Neural-network predictions for materials that may not exist (not calculations).

Formula, Symmetry, Theory, Effective mass of electrons [m₀]
K2MgSi3O8, P1, ML-r2SCAN, 0.50